Estimated by a model fitted to DFT

ML-r2SCAN+rVV10 gives hexagonal Ho(0001)/cubic GaN(110) (remark: this method failed a lab check: work of separation) an interface separation energy of 3.07 J m⁻².

ML-r2SCAN+rVV10 gives cubic BP(111)B/cubic GaN(110) an interface separation energy of 1.55 J m⁻².

ML-r2SCAN+rVV10 predicts that P6/mmm YGa2(0001) on Fm-3m ScS(100) has an interface separation energy of 1.43 J m⁻².

ML-r2SCAN+rVV10 predicts that orthorhombic BaZnOS(010)/cubic RuS₂(100) has an interface separation energy of 0.82 J m⁻².

ML-r2SCAN+rVV10 predicts that I4/mmm Rb2HgO2(001) on P-3m1 CaMg2Bi2(0001) has an interface separation energy of 0.55 J m⁻².

ML-r2SCAN+rVV10 predicts that the Be(0001)/Mo₂B(101) interface (remark: this method has passed no lab check, and failed one on pairs that react) has a work of interfacial separation per unit area of 4.22 J m⁻².

ML-r2SCAN+rVV10 predicts that P21/c LaTaO4(100) on R-3 ZnSnF6(01-12) has an interface separation energy of 0.65 J m⁻².

ML-r2SCAN+rVV10 predicts that orthorhombic Cs₂S₃(010)/tetragonal BaTiO₃(100) has an interface separation energy of 0.69 J m⁻².

ML-r2SCAN+rVV10 gives P-6m2 MoP(10-10) on Pn-3m SiC2N4(110) (remark: this method failed a lab check: work of separation) an interface separation energy of 0.53 J m⁻².

ML-r2SCAN+rVV10 gives the TiN(001)/MoC(101̄0) interface (remark: this method has passed no lab check, and failed one on pairs that react) a work of interfacial separation per unit area of 2.3 J m⁻².

ML-r2SCAN+rVV10 gives the Fe(110)/WSi-terminated W₅Si₃(110) interface (remark: this method has passed no lab check, and failed one on pairs that react) a work of interfacial separation per unit area of 4.91 J m⁻².

ML-r2SCAN+rVV10 gives cubic AuZn(100)/hexagonal NbN(101̄0) an interface separation energy of 1.92 J m⁻².

ML-r2SCAN+rVV10 gives P4/mmm TiAl(001) on I41/a SrWO4(001) (remark: this method failed a lab check: work of separation) an interface separation energy of 1.94 J m⁻².

ML-r2SCAN+rVV10 predicts that Fe2P-type Pd₂Si(0001)/rhombohedral Sb₂Te₃(0001) (remark: this method failed a lab check: work of separation) has an interface separation energy of 1.03 J m⁻².

ML-r2SCAN+rVV10 gives tetragonal MoO₂(100)/tetragonal Ba₃SiO₅(110) (remark: this method failed a lab check: work of separation) an interface separation energy of 1.6 J m⁻².

ML-r2SCAN+rVV10 gives AlB2-type YbSi₂(112̄1)/orthorhombic ZnAs(010) (remark: this method failed a lab check: work of separation) an interface separation energy of 1.21 J m⁻².

ML-r2SCAN+rVV10 predicts that Fm-3m PbS(100) on P3121 Te(10-10) has an interface separation energy of 0.33 J m⁻².

ML-r2SCAN+rVV10 predicts that 1T-PtTe₂(0001)/rhombohedral NiS(112̄0) has an interface separation energy of 0.53 J m⁻².

ML-r2SCAN+rVV10 gives Fm-3m YSe(100) on P-3m1 Ag2F(01-11) an interface separation energy of 2.21 J m⁻².

ML-r2SCAN+rVV10 predicts that face-centered cubic Pb(100)/orthorhombic K₂PtS₂(001) (remark: this method failed a lab check: work of separation) has an interface separation energy of 0.42 J m⁻².

ML-r2SCAN+rVV10 gives Pt3Sn(111) on SnO2(110) (rutile structure) (remark: this method failed a lab check: a work of adhesion's change between two substrates) a work of interfacial separation per unit area of 1.39 J m⁻².

ML-r2SCAN+rVV10 predicts that cubic LaMg(100)/tetragonal Hf₃Ge₂(111) has an interface separation energy of 2.36 J m⁻².

ML-r2SCAN+rVV10 gives cubic BaZrO₃(100)/tetragonal KN₃(001) an interface separation energy of 0.74 J m⁻².

ML-r2SCAN+rVV10 predicts that hexagonal HfB₂(112̄0)/Mn5Si3-type Ti₅Si₃(101̄0) has an interface separation energy of 4.49 J m⁻².